Output of a DFT surrogate for real and hypothetical materials

When Hf3Sr on top of SiO2 is calculated with ML-r2SCAN (remark: a learned potential made the glass; this method failed a lab check), the effective workfunction Φ_eff is 2.88 eV. When amorphous Al69Ta24Si7 oxide is calculated with ML-r2SCAN (remark: a learned potential made the glass), the predicted band gap (tail states included) is 3.92 eV.